1. LiCrO2(SeO4)·H2O in P21/c, (10-2) surface: ML-r²SCAN ionization energy 6.7 eV
2. aluminum actinium nitride (Al3AcN4) in Cm, No. 8, (010) surface plane: ML-r²SCAN ionization energy 3.4 eV